Neural-network predictions for materials that may not exist.

ML-r2SCAN+rVV10 predicts that LiSn2BrCl4 in C2/m has a formation energy of -1.34 eV/atom. ML-r²SCAN gives the bismuth sodium selenide BiNaSe in Pmn21 a formation energy of -0.67 eV/atom.